# ML estimates

ML-r2SCAN with HSE06 band edges gives phosphorus on the silicon site in Ag2BeSiSe4 (I-4) (under the most favorable growth conditions for the defect) (remark: further charges may be stable) a defect formation energy at mid-gap of 1.05 eV.

ML-r2SCAN+rVV10 predicts that calcium sulfate (001)/barium sulfide (100) (remark: this method failed a lab check) has a work of interfacial separation of 0.43 J m-2.

ML-r2SCAN predicts that the Tm-Sc-Sn compound Tm2Sc2Sn (P42/mnm) has an electron-phonon resistivity at 300 K of 134 μΩ cm.

ML-r2SCAN+rVV10 gives niobium yttrium tantalum oxynitride glass (Nb0.69Y0.18Ta0.13O1.63N0.46) (remark: a learned potential made the glass) a density (d) of 5.50 g/cm3.